Surrogate-model predictions for materials that may not exist:

According to ML-r²SCAN, intermetallic V$_4$Mn$_2$Fe$_3$ (No. 164) has a permittivity at 633 nm (ε1) of 4.
At the ML-r²SCAN level, intermetallic NiAgAl$_2$ (No. 123) shows a permittivity at 633 nm (ε1) of 0.
At the ML-r²SCAN level, Ti4CuAu (C2/m) shows a permittivity at 633 nm (ε1) of -1.
According to ML-r2SCAN+rVV10, Al$_2$Sc$_4$SbSe (No. 10) has a permittivity at 633 nm (ε1) of 2.
At the ML-r²SCAN level, Ca$_3$Ni$_2$P$_3$ (calcium nickel phosphide) (No. 63) shows a permittivity at 633 nm (ε1) of 6.
According to ML-r²SCAN, La$_2$Cu$_4$NSn$_3$ (No. 115) has a permittivity at 633 nm (ε1) of 3.
At the ML-r²SCAN level, WIr2ZnN (P4/mmm) shows a permittivity at 633 nm (ε1) of 5.
At the ML-r²SCAN level, Au$_2$Ag$_9$Al$_3$La$_4$Li$_6$ (No. 59) shows a permittivity at 633 nm (ε1) of -10.
At the ML-r²SCAN level, YSiAl (No. 64) shows a permittivity at 633 nm (ε1) of 3.
At the ML-r²SCAN level, Ni3Ir2Pd30Rh3Cl2 (I4/mmm) shows a permittivity at 633 nm (ε1) of -14.
At the ML-r²SCAN level, intermetallic Ba$_4$Cu$_5$Ag (No. 38) shows a permittivity at 633 nm (ε1) of -6.
At the ML-r²SCAN level, intermetallic LaMgNiIn$_2$ (No. 44) shows a permittivity at 633 nm (ε1) of -1.
At the ML-r²SCAN level, Ca$_2$In$_7$Ge (calcium indium germanide) (No. 115) shows a permittivity at 633 nm (ε1) of -3.
According to ML-r²SCAN, intermetallic Cu$_9$GaAl$_2$ (No. 123) has a permittivity at 633 nm (ε1) of -10.
According to ML-r²SCAN, Ca2Zr2Si5B4Ir3 (Fmmm) has a permittivity at 633 nm (ε1) of 7.
At the ML-r²SCAN level, intermetallic InGa$_4$ (No. 69) shows a permittivity at 633 nm (ε1) of -49.
According to ML-r²SCAN, BiTiS$_2$ (bismuth titanium sulfide) (No. 166) has a permittivity at 633 nm (ε1) of -3.
At the ML-r²SCAN level, CsPd$_2$Sb$_2$ (cesium palladium antimonide) (No. 12) shows a permittivity at 633 nm (ε1) of -1.
At the ML-r²SCAN level, Pb$_8$AgCu$_7$Pr$_7$La (No. 2) shows a permittivity at 633 nm (ε1) of 4.
At the ML-r²SCAN level, intermetallic Ir$_2$Ni$_5$Cu (No. 189) shows a permittivity at 633 nm (ε1) of -15.
At the ML-r²SCAN level, intermetallic ScHfCa$_2$Sn$_2$ (No. 156) shows a permittivity at 633 nm (ε1) of 5.
According to ML-r²SCAN, intermetallic SrPd$_2$Ir (No. 166) has a permittivity at 633 nm (ε1) of -6.
According to ML-r²SCAN, intermetallic La$_4$AlGa$_8$Cu$_2$ (No. 25) has a permittivity at 633 nm (ε1) of 0.
At the ML-r²SCAN level, HfTi$_2$Te (hafnium titanium telluride) (No. 63) shows a permittivity at 633 nm (ε1) of 2.
According to ML-r²SCAN, MnNi7 (Fm-3m) has a permittivity at 633 nm (ε1) of -9.
According to ML-r²SCAN, Sc2Ir4Pd2B (I4/mmm) has a permittivity at 633 nm (ε1) of 10.
According to ML-r²SCAN, Ti$_5$Ru$_6$Ge (titanium ruthenium germanide) (No. 71) has a permittivity at 633 nm (ε1) of 24.
At the ML-r2SCAN+rVV10 level, Ir3Pt3S8O4 (P2/m) shows a permittivity at 633 nm (ε1) of 12.
According to ML-r²SCAN, intermetallic MgTa$_3$Al$_2$ (No. 164) has a permittivity at 633 nm (ε1) of 4.
At the ML-r²SCAN level, intermetallic Zr$_3$Ga$_2$Al (No. 123) shows a permittivity at 633 nm (ε1) of 1.
According to ML-r²SCAN, MgGaSn (I4mm) has a permittivity at 633 nm (ε1) of -40.
According to ML-r²SCAN, CaHf$_4$Te$_8$ (calcium hafnium telluride) (No. 166) has a permittivity at 633 nm (ε1) of 4.